ML estimates for real and hypothetical materials

## Ca2NiRh3Ge4 in P-4m2
ML-DFT (r2SCAN) results
resistivity times mean free path along worst axis: 30.0 ×10⁻¹⁶ Ω m²

## Mg3Rh2Cu3 in Pmmm
ML-DFT (r2SCAN) results
resistivity times mean free path along worst axis: 18.2 ×10⁻¹⁶ Ω m²

## Sc3B5Sb in Cmcm
ML-DFT (r2SCAN) results
resistivity times mean free path along worst axis: 40.5 ×10⁻¹⁶ Ω m²

## LaNbRu in P4/nmm
ML-DFT (r2SCAN) results
resistivity times mean free path along worst axis: 13.1 ×10⁻¹⁶ Ω m²

## Au4SnNi in P1
ML-DFT (r2SCAN) results
resistivity times mean free path along worst axis: 17.7 ×10⁻¹⁶ Ω m²

## Mg6Pt2In in Immm
ML-DFT (r2SCAN) results
resistivity times mean free path along worst axis: 20.4 ×10⁻¹⁶ Ω m²

## Sc2ZrGe in P4/mmm
ML-DFT (r2SCAN) results
resistivity times mean free path along worst axis: 15.5 ×10⁻¹⁶ Ω m²

## TeRu2Ga2 in P4/mbm
ML-DFT (r2SCAN) results
resistivity times mean free path along worst axis: 33.6 ×10⁻¹⁶ Ω m²

## La4Y4As3P3Se2 in I4/mmm
ML-DFT (r2SCAN) results
resistivity times mean free path along worst axis: 36.9 ×10⁻¹⁶ Ω m²

## Ag4Zn2Pd in P1
ML-DFT (r2SCAN) results
resistivity times mean free path along worst axis: 13.7 ×10⁻¹⁶ Ω m²

## Sr2CaPd2 in P4/mbm
ML-DFT (r2SCAN) results
resistivity times mean free path along worst axis: 68 ×10⁻¹⁶ Ω m²

## Sc4AlGe in C2/m
ML-DFT (r2SCAN) results
resistivity times mean free path along worst axis: 40.2 ×10⁻¹⁶ Ω m²

## ThV5C3 in P-3m1
ML-DFT (r2SCAN) results
resistivity times mean free path along worst axis: 21.9 ×10⁻¹⁶ Ω m²

## PtBi3Te in P21/m
ML-r2SCAN+rVV10 results
resistivity times mean free path along worst axis: 51 ×10⁻¹⁶ Ω m²

## HfRu4Al8 in I4/mmm
ML-DFT (r2SCAN) results
resistivity times mean free path along worst axis: 19.9 ×10⁻¹⁶ Ω m²

## Ti2V3Mo3N8 in P63mc
ML-DFT (r2SCAN) results
resistivity times mean free path along worst axis: 47.7 ×10⁻¹⁶ Ω m²

## CuZrZnAl in I-4m2
ML-DFT (r2SCAN) results
resistivity times mean free path along worst axis: 19.0 ×10⁻¹⁶ Ω m²

## La3Rh2Ge3 in P21/c
ML-DFT (r2SCAN) results
resistivity times mean free path along worst axis: 43.6 ×10⁻¹⁶ Ω m²

## Fe25Ge9 in P-3
ML-DFT (r2SCAN) results
resistivity times mean free path along worst axis: 20.3 ×10⁻¹⁶ Ω m²

## TaRu6Al in P4/mmm
ML-DFT (r2SCAN) results
resistivity times mean free path along worst axis: 10.0 ×10⁻¹⁶ Ω m²

## FeN3 in Cmmm
ML-DFT (r2SCAN) results
resistivity times mean free path along worst axis: 96 ×10⁻¹⁶ Ω m²

## Ti6NbSb in Amm2
ML-DFT (r2SCAN) results
resistivity times mean free path along worst axis: 36.3 ×10⁻¹⁶ Ω m²

## Zr4Co36CuSn7 in Pmc21
ML-DFT (r2SCAN) results
resistivity times mean free path along worst axis: 28.8 ×10⁻¹⁶ Ω m²

## HoMg3 in P63/mmc
ML-DFT (r2SCAN) results
resistivity times mean free path along worst axis: 17.8 ×10⁻¹⁶ Ω m²

## Rh3PdBe3 in I4mm
ML-DFT (r2SCAN) results
resistivity times mean free path along worst axis: 13.4 ×10⁻¹⁶ Ω m²

## SrIr6As2 in P4/mmm
ML-DFT (r2SCAN) results
resistivity times mean free path along worst axis: 30.1 ×10⁻¹⁶ Ω m²

## Hf2TcZn in P4/mmm
ML-DFT (r2SCAN) results
resistivity times mean free path along worst axis: 16.5 ×10⁻¹⁶ Ω m²

## Zr2MoZn in P4/mmm
ML-DFT (r2SCAN) results
resistivity times mean free path along worst axis: 12.3 ×10⁻¹⁶ Ω m²

## ErPdSn in P-62m
ML-DFT (r2SCAN) results
resistivity times mean free path along worst axis: 37.2 ×10⁻¹⁶ Ω m²

## Y3Ti3In4Ga17Rh6 in P3m1
ML-DFT (r2SCAN) results
resistivity times mean free path along worst axis: 85 ×10⁻¹⁶ Ω m²

## La2AgNi4Ge3 in P-4m2
ML-DFT (r2SCAN) results
resistivity times mean free path along worst axis: 26.0 ×10⁻¹⁶ Ω m²

## Ti2CoNiAu2Al2 in P-4m2
ML-DFT (r2SCAN) results
resistivity times mean free path along worst axis: 20.4 ×10⁻¹⁶ Ω m²